Estimates, from a fitted model

For each compound: ML-estimated electronic dielectric constant; ML-estimated band gap [eV]; ML-estimated thermal conductivity [W/(m K)]; ML-estimated Debye temperature Θ_D [K]; ML-estimated incompressibility [GPa]
Al2F9K3 is 1.9 10.83 3.27 392 40
GaSbSe2Te is 10 1.18 0.83 177 27
O6SnZr2 is 4.4 4.74 11.6 583 190
Al0.34In0.66N is 5.5 2.17 20.9 490 160
Bi6Ge3La2Te15 is 27 0.29 0.62 159 37
O3PrTb is 4.3 4.86 2.02 397 150
ErS2 is 8 1.99 2.57 305 90
CuF5 is 3.3 2.30 2.39 244 16
Ba4Fe(ReO6)2 is 5.4 1.09 1.79 305 110
B6Ca3Nd2O21Si3 is 3.0 7.27 3.16 633 140
I-43d O12Sm4Ti3 is 5.0 3.75 2.00 493 180
P4mm MgZr0.31Ti0.69O3 is 4.3 3.77 2.94 644 150
Sc0.1Y0.9VO4 is 4.0 3.70 8.1 478 130
Al0.64In0.0975C0.0325Ga0.23N is 4.5 4.28 10.0 717 190
B2O7Sc2Sr is 3.3 5.89 4.68 541 120
F7Li4Sc is 2.0 9.74 3.13 532 56